Predictions of a model fitted to DFT for possibly hypothetical materials (not simulated directly).

## chalcopyrite silver gallium ditelluride, Ag vacancy (VAg), in the growth limit that most favours this defect
ML-r2SCAN+rVV10 with HSE06 band edges results
remark: further charges may be stable
formation energy with Fermi level in mid gap: -0.17 eV